Task: estimate the ML-r2SCAN+rVV10 result for Zn₃SnGe₂P₆ (Imm2) (temperature: 300).
Answer: isotope-pure κ_ph at T = 300 K, averaged over directions (BTE, r2SCAN) 37 W m⁻¹ K⁻¹

Task: estimate the ML-r2SCAN result for lithium indium oxide (LiIn₅O₈) (F4̄3m).
Answer: isotope-pure κ_ph at T = 300 K, averaged over directions (BTE, r2SCAN) 11.1 W m⁻¹ K⁻¹

Q: What does ML-r2SCAN+U give for calcium cobalt neptunium oxide (CaCoNpO₆) (P1̄) (temperature: 300 K)?
A: The isotopically pure lattice thermal conductivity is 4.2 W m⁻¹ K⁻¹.

Task: estimate the ML-r2SCAN+rVV10 result for BeAlPTe (R3m).
Answer: isotope-pure κ_ph at T = 300 K, averaged over directions (BTE, r2SCAN) 64 W m⁻¹ K⁻¹

Task: estimate the ML-r2SCAN result for lanthanum protactinium rhenium oxide (LaPaReO₆) (P312) (temperature: 300 K).
Answer: isotopically pure lattice thermal conductivity 4.6 W m⁻¹ K⁻¹

Q: What does ML-r2SCAN give for calcium scandium chromium fluoride (CaScCrF₈) (Pmma) (temperature: 300 K)?
A: The isotopically pure lattice thermal conductivity is 2.27 W m⁻¹ K⁻¹.

Task: estimate the ML-r2SCAN result for MgCrON (P4/m) (temperature: 300 K).
Answer: isotopically pure lattice thermal conductivity 42 W m⁻¹ K⁻¹

Task: estimate the ML-r2SCAN+rVV10 result for gadolinium titanium thallium sulfide (Gd₂TiTlS₈) (P4/nbm) (temperature: 300 K).
Answer: isotopically pure lattice thermal conductivity 1.80 W m⁻¹ K⁻¹

Q: What does ML-r2SCAN+U+rVV10 give for SrMoO4 (P21/c) (at 300 K)?
A: The isotopically pure lattice thermal conductivity is 1.02 W m⁻¹ K⁻¹.

Task: estimate the ML-r2SCAN result for Ca2MgSi2O7 (Pna21).
Answer: isotope-pure κ_ph at T = 300 K, averaged over directions (BTE, r2SCAN) 1.64 W m⁻¹ K⁻¹

Q: What does ML-r2SCAN give for barium beryllium aluminum fluoride (Ba₂Be₂Al₃F₁₇) (P2₁/c)?
A: The isotope-pure κ_ph at T = 300 K, averaged over directions (BTE, r2SCAN) is 1.71 W m⁻¹ K⁻¹.

Task: estimate the ML-r2SCAN result for monoclinic gadolinium tungstate (temperature: 300 K).
Answer: isotopically pure lattice thermal conductivity 1.72 W m⁻¹ K⁻¹

Q: What does ML-r2SCAN+U give for Bi2ZnSnO6 (P21/c) (at 300 K)?
A: The isotopically pure lattice thermal conductivity is 2.11 W m⁻¹ K⁻¹.

Task: estimate the ML-r2SCAN+rVV10 result for Cs₂Ca₄SiAs₂ (P3̄m1) (temperature: 300 K).
Answer: isotopically pure lattice thermal conductivity 1.79 W m⁻¹ K⁻¹

Q: What does ML-r2SCAN give for potassium strontium neptunium sulfide (K₃Sr₂NpS₆) (Cm) (temperature: 300 K)?
A: The isotopically pure lattice thermal conductivity is 1.91 W m⁻¹ K⁻¹.

Q: What does ML-r2SCAN give for K2SnGe3O9 (P63/m)?
A: The isotope-pure κ_ph at T = 300 K, averaged over directions (BTE, r2SCAN) is 1.45 W m⁻¹ K⁻¹.

Task: estimate the ML-r2SCAN+rVV10 result for CdAlSbTe (R3m).
Answer: isotope-pure κ_ph at T = 300 K, averaged over directions (BTE, r2SCAN) 8.3 W m⁻¹ K⁻¹

Q: What does ML-r2SCAN+rVV10 give for ZnSi2As3 (C2/m) (at 300 K)?
A: The isotopically pure lattice thermal conductivity is 13.9 W m⁻¹ K⁻¹.

Task: estimate the ML-r2SCAN result for sodium zinc indium sulfide (NaZnInS₃) (R3m).
Answer: isotope-pure κ_ph at T = 300 K, averaged over directions (BTE, r2SCAN) 3.3 W m⁻¹ K⁻¹

Task: estimate the ML-r2SCAN+rVV10 result for Ba₅Bi₅Br₂Cl₃O₁₀ (C2) (temperature: 300 K).
Answer: isotopically pure lattice thermal conductivity 1.00 W m⁻¹ K⁻¹

Task: estimate the ML-r2SCAN result for Mg5Cu2N4 (P4/ncc) (at 300 K).
Answer: isotopically pure lattice thermal conductivity 7.1 W m⁻¹ K⁻¹

Task: estimate the ML-r2SCAN result for calcium radium fluoride (CaRa₂F₆) (C2/c) (temperature: 300 K).
Answer: isotopically pure lattice thermal conductivity 1.81 W m⁻¹ K⁻¹

Task: estimate the ML-r2SCAN result for lithium hexafluorogallate (Li₃GaF₆) (P4/n).
Answer: isotope-pure κ_ph at T = 300 K, averaged over directions (BTE, r2SCAN) 2.59 W m⁻¹ K⁻¹

Q: What does ML-r2SCAN+rVV10 give for Rb₂AuIBr₆ (P2₁/c) (temperature: 300 K)?
A: The isotopically pure lattice thermal conductivity is 0.277 W m⁻¹ K⁻¹.